Machine-learning estimates, not calculations

At the ML-predicted r²SCAN+rVV10 level, fcc Al (100) on top of cubic InSb (100) (remark: this method failed a lab check: work of separation) shows a work of separation of 1.34 J/m².
According to ML-predicted r²SCAN+rVV10, tetragonal Cu2CdSiTe4 (001) on top of rock-salt LiH (100) has a work of separation of 0.51 J/m².
At the ML-predicted r²SCAN+rVV10 level, orthorhombic HfTe5 (010) on top of orthorhombic PdSi (101) shows a work of separation of 0.75 J/m².
At the ML-predicted r²SCAN+rVV10 level, Fm-3m Cu(110) on R-3m NaInSe2(10-14) (remark: this method failed a lab check: work of separation) shows a work of separation of 1.17 J/m².
According to ML-predicted r²SCAN+rVV10, tetragonal TaTe4 (100) on top of rhombohedral KYS2 (0001) (remark: this method failed a lab check: work of separation) has a work of separation of 0.3 J/m².
At the ML-predicted r²SCAN+rVV10 level, kagome CoSn (10-10) on top of marcasite-type CuSe2 (001) shows a work of separation of 1.88 J/m².
According to ML-predicted r²SCAN+rVV10, Immm V3B4(001) on P-3m1 SrMg2As2(10-11) (remark: this method failed a lab check: work of separation) has a work of separation of 1.53 J/m².
According to ML-predicted r²SCAN+rVV10, bcc W (100) on top of rhombohedral CaCN2 (11-20) (remark: this method failed a lab check: work of separation) has a work of separation of 1.84 J/m².
According to ML-predicted r²SCAN+rVV10, rhombohedral CaCN2 (01-12) on top of monoclinic BaBiO3 (10-1) has a work of separation of 0.74 J/m².
At the ML-predicted r²SCAN+rVV10 level, tetragonal WSi2 (110) on top of wurtz-stannite Cu2CdSiSe4 (010) (remark: this method failed a lab check: work of separation) shows a work of separation of 1.24 J/m².
According to ML-predicted r²SCAN+rVV10, P63/mmc BN(0001) on R-3m CaCN2(11-20) has a work of separation of 0.37 J/m².
According to ML-predicted r²SCAN+rVV10, Fm-3m SnF3(100) on Fm-3m CaTe(100) has a work of separation of 0.62 J/m².